Read every value below as a machine-learned estimate of what the stated method would give, not as a calculation or measurement. Some random noise has been added.

Here the complex binding energy (neutral pair from neutral constituents, positive if bound) for the H–N complex (H_Sb–N_i) in zinc-blende gallium antimonide (F-43m) is given by surrogate HSE06 hybrid DFT as 3.2 eV.
The surrogate HSE06 hybrid DFT data give the interstitial binding energy (relative to the existing neutral cluster and a distant neutral interstitial, positive if bound) for the complex formed when the Cr_i defect joins a complex of one vacancy and three Mg on adjoining lattice sites in diamond cubic Si (Fd-3m) as about 1.8 eV.
Next is the indium-bismuth pair (In_Ti–Bi_O) in rutile (titanium dioxide), where surrogate HSE06 hybrid DFT puts the pairing energy (positive means attraction) for neutral defects at 2.3 eV.
The table lists the surrogate r2SCAN+rVV10 relaxed separation work (lower of the values for leaving the impurity on the film or on the substrate) for the Cu(001)/V2C(111) interface after the addition of Cl at a dose of 1.1e15 cm^-2 (remark: this method has passed no lab check, and failed one on pairs that react) as 0.7 J m-2.
